Crystal & Method & Remark & Effective work function [eV] \\
\hline
Ga3Al electrode on ZrO2, interfacial oxygen 4.5 nm⁻² & ML-DFT-r2SCAN & a learned potential made the glass; this method failed a lab check & 3.93 \\
crystalline Ti3HfN4 electrode on HfO2 & ML-DFT-r2SCAN & a learned potential made the glass; this method failed a lab check & 3.61 \\
Os3Pb on amorphous Al2O3 & ML-DFT-r2SCAN & a learned potential made the glass; this method failed a lab check & 4.36 \\
Al3La electrode on Al2O3, interfacial oxygen 2 nm⁻² & ML-DFT-r2SCAN & a learned potential made the glass; this method failed a lab check & 3.49 \\
crystalline Zr3PtC4 on amorphous HfO2 & ML-DFT-r2SCAN & a learned potential made the glass; this method failed a lab check & 4.33 \\
crystalline Mo3NbN4 electrode on HfSiO4, interfacial oxygen 4.5 nm⁻² & ML-DFT-r2SCAN & a learned potential made the glass; this method failed a lab check & 5.26 \\
crystalline HfNi electrode on HfO2, interfacial oxygen 4.5 nm⁻² & ML-DFT-r2SCAN & a learned potential made the glass; this method failed a lab check & 3.70 \\
IrSb electrode on SiO2 & ML-DFT-r2SCAN & a learned potential made the glass; this method failed a lab check & 4.46 \\
largely disordered Hf3Rh electrode on ZrO2, interfacial oxygen 4.5 nm⁻² & ML-DFT-r2SCAN & a learned potential made the glass; this method failed a lab check & 3.55 \\
Sn3Hf on amorphous SiO2 & ML-DFT-r2SCAN & a learned potential made the glass; this method failed a lab check & 4.26 \\
Tl3Sc electrode on ZrO2 & ML-DFT-r2SCAN & a learned potential made the glass; this method failed a lab check & 3.62 \\
Re3In electrode on ZrO2, interfacial oxygen 7 nm⁻² & ML-DFT-r2SCAN & a learned potential made the glass; this method failed a lab check & 4.78 \\